Surrogate-model predictions

PrCd(110)/Ta3B2(100) junction; estimated r2SCAN+rVV10; work per unit area to separate the interface into two free surfaces 2.95 J m⁻²
TaMoN(001)/Bi(0001) junction; estimated r2SCAN+rVV10; work per unit area to separate the interface into two free surfaces 0.85 J m⁻²